{"compound": "Mg6CoMnO8", "space_group": "P4/mmm", "method": "ML-r²SCAN+U", "vibrational free energy F_vib at T = 100 K [meV per atom]": 67.7}
{"compound": "V4FeMg3", "space_group": "Pmmm", "method": "ML-r2SCAN", "Im ε_inter at ħω = 0.75 eV": 39.4}
{"compound": "NdS2", "space_group": "P21/c", "system": "at 300 K", "method": "ML-r2SCAN", "phonon thermal conductivity (κ_ph) [W/(m K)]": 3.03}
{"compound": "Y6Zn15Ga21Fe14", "space_group": "P-4m2", "method": "ML-r2SCAN", "saturation magnetic polarisation J_s [T]": 0.018}
{"compound": "ErCrO4(OH)", "space_group": "P2_1/c", "method": "ML-r²SCAN shifted to the HSE06 gap", "direct-transition absorption coefficient α(589 nm) [per μm]": 0.0}
{"compound": "NaMn2Fe3F16", "space_group": "P2_1/c", "method": "ML-r²SCAN+U shifted to the HSE06 gap", "photon energy hν at the 1 per micron onset of direct absorption [eV]": 3.47}
{"compound": "Sr2LuO3Br", "space_group": "P6_222", "method": "ML-r2SCAN", "energy difference between the first and second conduction bands [eV]": 0.77}
{"compound": "TiRe", "space_group": "I4/mmm", "method": "ML-r2SCAN", "smallest intraband plasma frequency [eV]": 5.36}
{"compound": "K6SbO5Br", "space_group": "I-4", "method": "ML-r2SCAN", "bandgap (r2SCAN, SOC not included) [eV]": 2.23}
{"compound": "wurtzite-derived Zn2PN3(100) with a hexagonal VB2(10-11) overlayer", "method": "ML-r²SCAN+rVV10", "smallest cross-interface atomic separation [Å]": 1.63}
{"compound": "CuNbN2(01-12) surface", "space_group": "R-3m", "method": "ML-r2SCAN", "estimated forbidden gap width at the crystal surface [eV]": 0.46}
{"compound": "CaTc2Zn3", "space_group": "P6/mmm", "method": "ML-r2SCAN", "reflectance at the dip [%]": 49.9}
{"compound": "GeSi3C4", "space_group": "P-4m2", "method": "ML-r2SCAN", "bandgap (r2SCAN, SOC not included) [eV]": 1.62}
{"compound": "KBiTa2S6(10-1) surface", "space_group": "P2_1", "method": "ML-r2SCAN", "estimated forbidden gap width at the crystal surface [eV]": 0.65}
{"compound": "amorphous Hf79Fe19Al2 oxide", "method": "ML-r²SCAN+rVV10", "remark": "a learned potential made the glass", "mean number of nearest neighbours around a cation": 6.15}
{"compound": "KBS3", "space_group": "P2_1/c", "method": "ML-r²SCAN+SOC", "conduction-band spin splitting [meV]": 0.0}
{"compound": "K2SrO2", "space_group": "P-3m1", "method": "ML-r²SCAN+rVV10 shifted to the HSE06 gap", "photovoltaic efficiency limit of a 0.5 μm film from direct optical transitions [%]": 0.3}
{"compound": "Mg3Pt4In4", "space_group": "Immm", "method": "ML-r2SCAN", "spectral reflectance R(λ) at 650 nm [%]": 72.2}
{"compound": "BaCaZnN2", "space_group": "C222_1", "system": "antisite barium on the zinc sublattice (Ba_Zn), at the allowed chemical potentials that minimize its formation energy", "method": "ML-r²SCAN with HSE06 band edges", "remark": "further charges may be stable", "energy of formation for net charge +1 with the electron chemical potential at the VBM [eV]": 2.22}
{"compound": "Ni3SnSe2S2", "space_group": "C2", "method": "ML-r²SCAN+rVV10", "elastic modulus c12 [GPa]": 48}
{"compound": "Tb3Mn6Si8NiRh3", "space_group": "P-6m2", "method": "ML-r2SCAN", "Im ε_inter at ħω = 1 eV": 34.3}
{"compound": "Cu4IrAl", "space_group": "Pm-3n", "method": "ML-r2SCAN", "estimated band gap including spin-orbit coupling [eV]": 0.00}
{"compound": "TaAgAu4", "space_group": "P4/mmm", "method": "ML-r2SCAN", "elastic modulus c66 [GPa]": 33.4}
{"compound": "C6H9O9V3", "space_group": "P3", "method": "ML-r²SCAN+SOC", "spin-splitting parameter α of the conduction band [eV Å]": 0.0535}